Estimates for ideal, clean interfaces

estimated r2SCAN+rVV10 run on rhombohedral LaCuO2(01-12) with a cubic HfPdSn(100) overlayer finished: ideal work of separation (W_sep) = 1.57 J/m²
estimated r2SCAN+rVV10 run on hexagonal HfB2(10-11) with a tetragonal IrO2(101) overlayer finished: ideal work of separation (W_sep) = 3.9 J/m²